Estimates for ideal, clean interfaces

Fm-3m ThSe(100) on P63mc BeO(10-10) was studied in ML-estimated r2SCAN+rVV10 (remark: this method failed a lab check: work of separation), where its work of separation equals 1.19 J/m².
Within ML-estimated r2SCAN+rVV10, rock-salt InTe(111) on top of cubic VH₂(111) is found to have a work of separation of 0.9 J/m².
I41/amd Sn(110) on R-3m Bi4Se3(0001) was studied in ML-estimated r2SCAN+rVV10, where its work of separation equals 0.52 J/m².
hcp Er(0001) on top of α-Pt₂Si(101) was studied in ML-estimated r2SCAN+rVV10, where its work of separation equals 3.99 J/m².
the La₂SiO₅(100) (X1 oxyorthosilicate structure)/Zr(0001) interface was studied in ML-estimated r2SCAN+rVV10 (remark: this method failed a lab check: a work of adhesion's change between two substrates), where its work of separation equals 1.61 J/m².
hexagonal PtSn(101̄0) on top of tetragonal Hf₂Si(101) was studied in ML-estimated r2SCAN+rVV10, where its work of separation equals 2.77 J/m².
monoclinic SrGa₄O₇(100) on top of orthorhombic BeSiN₂(100) was studied in ML-estimated r2SCAN+rVV10, where its work of separation equals 2.95 J/m².
Within ML-estimated r2SCAN+rVV10, orthorhombic Sb₂S₃(100) on top of cubic KMgF₃(110) is found to have a work of separation of 0.39 J/m².